Machine-learning estimates, not calculations

Calculations on P4/mbm Nb3Si2(110) on Cmcm BaPd(010) with estimated r2SCAN+rVV10 yield a work of separation of 1.7 J/m2.

Calculations on NbFeSb(100) grown on Ba2CaWO6(110) with estimated r2SCAN+rVV10 yield a work of separation of 1.9 J/m2.